ML-r2SCAN+rVV10 gives a-Si19.6Na16.2Al6.8O57.4 (remark: a learned potential made the glass) a formation energy per atom of -2.84 eV/atom.
ML-r2SCAN+rVV10 predicts that amorphous lanthanum-arsenic-antimony-tellurium (47 at.% La, 13 at.% As, 21 at.% Sb and 19 at.% Te) (remark: a learned potential made the glass) has a mass density of 6.16 g/cm^3.
ML-r²SCAN gives a dilute Pd solute in Zr (P63/mmc) an enthalpy of dissolution of the solute from its elemental form of -0.47 eV.
ML-r²SCAN predicts that the monoclinic As1 K1 O2(010) surface (Cc) has an ionization potential of 4.64 eV.
ML-r²SCAN predicts that Ba2Pd5As3 (Ibam) has a plasma frequency of 2.44 eV.
ML-r²SCAN gives tetragonal Cu2 Hf1 In2 Zn2 Zr1 (P-4m2) a B_0 of 117 GPa.
ML-r²SCAN predicts that LaVO4 (I41/a) has an electronic contribution to the dielectric constant from r2SCAN of 4.49.
ML-r2SCAN+rVV10 gives Ag4TeMoI4O6 (Cc) an electron band mass of 1.50 m0.
ML-r²SCAN predicts that the tetragonal B2 Co1 N2 Rh1 Y2(112) surface (P-4m2) has an E_vac − E_F of 3.35 eV.
ML-HSE06 + spin-orbit coupling predicts that In0.3125Al0.6875As/GaAs0.625P0.375 on InP(001) (remark: this method failed a lab check) has a VBO (first layer − the second layer) of -0.42 eV.
ML-r2SCAN+rVV10 predicts that amorphous Zr37La35Y28 oxide (remark: a learned potential made the glass) has a formation energy per atom of -3.76 eV/atom.
ML-HSE predicts that the (1-10) surface of LaTiVO6 (P-1) (from the bulk band edges) has an ionization potential of 8.22 eV.
ML-r2SCAN+rVV10 gives a-W12Y11.1Nb6.9O70 (remark: a learned potential made the glass) a mass density of 5.52 g/cm^3.
ML-r2SCAN+U predicts that the cubic CsMnCl3(210) surface (from the bulk band edges) has an ionization potential of 6.95 eV.
ML-r2SCAN+rVV10 gives amorphous boron-carbon-nitrogen (5 at.% B, 88 at.% C and 7 at.% N, 3.233 g/cc) (remark: a learned potential made the glass) a Young modulus of 716 GPa.
ML-r2SCAN+rVV10 with HSE06 band edges gives N on O's site in MgMoTeO6 (P21212) (in the growth that favours it most) (remark: further charges may be stable) a formation energy (E_F = E_g/2) of 3.33 eV.